Estimates from a network trained on simulations for real and hypothetical materials (not simulated directly)

We ran ML-r²SCAN on amorphous Pd40Hf38Ge22 oxynitride with 28% N (remark: a learned potential made the glass) and found that its static dielectric constant is 18.0.
When amorphous La47Cr37Ti16 oxide is calculated with ML-r²SCAN (remark: a learned potential made the glass), the static dielectric constant is 19.2.
We ran ML-r²SCAN on amorphous ZrO$_2$-doped TiO$_2$ (24 mol% ZrO$_2$) (remark: a learned potential made the glass) and found that its static dielectric constant is 29.8.
When amorphous Ta$_2$O$_5$-TiO$_2$-Nb$_2$O$_5$-Y$_2$O$_3$ (molar ratio 42.9:31.9:14.3:10.9) is calculated with ML-r²SCAN (remark: a learned potential made the glass), the static dielectric constant is 21.1.
We ran ML-r²SCAN on amorphous SiO$_2$-Na$_2$O-Al$_2$O$_3$ (molar ratio 84.4:8.1:7.5) (remark: a learned potential made the glass) and found that its static dielectric constant is 4.81.
We ran ML-r²SCAN on amorphous Ga42Si24S25Se9 (remark: a learned potential made the glass) and found that its static dielectric constant is 14.4.
We ran ML-r²SCAN on amorphous Si52Nb27Ni21 oxynitride with 59% N (remark: a learned potential made the glass) and found that its static dielectric constant is 13.5.
We ran ML-r²SCAN on amorphous Zn77Al13Ta10 oxide (remark: a learned potential made the glass) and found that its static dielectric constant is 13.4.
We ran ML-r²SCAN on amorphous Se$_{33}$Ge$_{30}$Te$_{25}$Sb$_{12}$ (remark: a learned potential made the glass) and found that its static dielectric constant is 22.9.
When amorphous Ga$_{0.56}$Sn$_{0.33}$In$_{0.11}$O$_{1.665}$ is calculated with ML-r²SCAN (remark: a learned potential made the glass), the static dielectric constant is 13.3.
We ran ML-r²SCAN on amorphous TiO$_2$-TeO$_2$-Bi$_2$O$_3$-B$_2$O$_3$ (molar ratio 60.2:26.1:7.4:6.2) (remark: a learned potential made the glass) and found that its static dielectric constant is 23.9.
When amorphous Zr59N41 at 3.317 g/cm³ is calculated with ML-r²SCAN (remark: a learned potential made the glass), the static dielectric constant is 17.4.